Machine-learning estimates, not calculations

crystal  theory  remark  W_sep [J m-2]
TbHg (100) [Pm-3m] on GaAs (100) [F-43m]  estimated r²SCAN+rVV10  this method failed a lab check: work of separation  2.92
La (001) on top of lithium niobate-structured LiNbO₃ (11−20)  estimated r²SCAN+rVV10  this method failed a lab check: a work of adhesion's change between two substrates  1.84
Cu (001) on top of B-type pentoxide-structured Nb₂O₅ (110)  estimated r²SCAN+rVV10  this method failed a lab check: a work of adhesion's change between two substrates  1.1
BiOBr (001) [P4/nmm] on Na₂O (110) [Fm-3m]  estimated r²SCAN+rVV10  -  0.34
Co₂AlSi₂ (0001) [P-3m1] on YCu₅ (10-10) [P6/mmm]  estimated r²SCAN+rVV10  -  3.19
HoHg (100) [Pm-3m] on ThP (100) [Fm-3m]  estimated r²SCAN+rVV10  -  2
NbAs (001) [I4₁md] on V₃S (110) [I-42m]  estimated r²SCAN+rVV10  -  4.06
Ti₅Si₃ (10-10) [P6₃/mcm] on Gd₃NbO₇ (100) [Cmcm]  estimated r²SCAN+rVV10  this method failed a lab check: work of separation  2.27
Pt (100) [Fm-3m] on Pr₂O₂Te (103) [I4/mmm]  estimated r²SCAN+rVV10  this method failed a lab check: work of separation  2.09
Re (0001) [P6₃/mmc] on Nb₆C₅ (021) [C2/m]  estimated r²SCAN+rVV10  -  4.17
PdHg (110) [P4/mmm] on K₂Te (111) [Fm-3m]  estimated r²SCAN+rVV10  this method failed a lab check: work of separation  0.4
BaSnO₃ (100) [Pm-3m] on BaWO₄ (001) [I4₁/a]  estimated r²SCAN+rVV10  -  1.14